formula; symmetry; system; method; remark; result
Cu2GeS3 (copper germanium sulfide); Pnma; (121) surface, from the bulk band edges; ML-r2SCAN; -; ionization potential (IP) 5.24 eV
BaF2 (barium fluoride); Fm-3m; K incorporated on the Ba sublattice (KBa), Δμ at the growth limit of lowest defect ΔH_f; ML-r²SCAN with HSE06 band edges; further charges may be stable; midgap formation energy -1.50 eV